Approximate values from a learned model for real and hypothetical materials (not calculations):

[an ML model of a dielectric-dependent hybrid + SOC] KxNa1−xTaO3 (x = 0.5)–K0.5Na0.5Ta0.5Nb0.5O3 heterointerface, (001) orientation, at the in-plane lattice constant of SrZr0.5Hf0.5O3 (remark: this method failed a lab check): conduction band lineup (K0.5Na0.5Ta0.5Nb0.5O3 measured from K0.5Na0.5TaO3) = -0.38 eV
[ML-r²SCAN] Fe77Si10N13 glass (at.%) (remark: a learned potential made the glass): density = 7.03 g/cm³
[ML-r²SCAN+rVV10 with HSE06 band edges] GeTeS (P21/c), nitrogen-on-tellurium substitution, optimal growth conditions for forming the defect (remark: further charges may be stable): defect formation energy at mid-gap = 2.92 eV
[ML-RPBE] InTi3Fe2(10-10) slab (P63/mmc): CO adsorption energy using the revised PBE functional of Hammer, Hansen and Nørskov = -2.12 eV
[ML-r²SCAN] Al30As15Te46Se9 glass (at.%) (remark: a learned potential made the glass): ε_s = 13.6
[ML-r²SCAN+rVV10] K4ScPu3S8 (R-3m): m_h* = 9.5 m_0
[ML-HSE06] Ba7Li6Ce3Te17 (P-1): predicted energy band gap = 0.16 eV
[ML-r²SCAN] Hf4Zr9Re8O3 (C2221): bulk modulus B_0 = 201 GPa